Learned estimates of DFT results for materials that may not exist:

ML-r2SCAN+rVV10 with HSE06 band edges predicts that CoAl(110) on Ga2O3(11−20) (corundum structure) has an n-SBH of 0.47 eV.

ML-DFT-r2SCAN gives Nb3In on ZnS(001) a specific interface energy γ_i of 0.36 J/m2.

ML-DFT-r2SCAN gives Ca2Cu4GeAs3 in P-4m2 a bulk modulus of 86 GPa.

ML-DFT-HSE06 predicts that a Zr dopant on a Mn site in BaMnO2 in P3121, trigonal (remark: further charges may be stable) has a charge-state transition level (-/0) referenced to the VBM of 3.14 eV.

ML-r2SCAN, quasi-harmonic to first order predicts that Sc2AlInN4 in R-3m has an average linear CTE at 300 K (r2SCAN) of 8.4 ppm/K.

ML-r2SCAN with HSE06 band edges predicts that an As dopant on a Ge site in GeSi2O6 in C2/c, monoclinic (remark: further charges may be stable) has a charge-state transition level (0/+) referenced to the VBM of 3.75 eV.

ML-DFT-HSE06 predicts that Tl3AlF6 in R-3 has a predicted band-gap energy of 4.65 eV.

ML-r2SCAN+rVV10 predicts that Ga(010) in contact with LiCl(001) (remark: this method failed a lab check) has a work of separation (WoS) of 0.19 J/m2.

ML-DFT-r2SCAN gives Zr4O (10-16) in P-3m1, trigonal a work function Φ of 3.56 eV.

ML-HSE06 + SOC gives the interface of AlGaP (Al fraction 0.5) with In0.3125Al0.25Ga0.4375As0.25P0.75 on GaAs(001) (remark: this method failed a lab check) a valence band step from In0.3125Al0.25Ga0.4375As0.25P0.75 to Al0.5Ga0.5P of -0.14 eV.

an ML model of a dielectric-dependent hybrid + SOC predicts that the interface of β-(Al0.125Ga0.875)2O3 with β-Ga2O3 on β-Ga2O3(001) (remark: this method failed a lab check) has a valence band step from β-Ga2O3 to β-Al0.25Ga1.75O3 of 0.00 eV.

ML-r2SCAN+rVV10 gives a single Sc ↔ Te site swap in Sc2TeSe2 in R-3m, rhombohedral (charge: 0) an antisite pair formation energy (nearby sites) of 6.58 eV.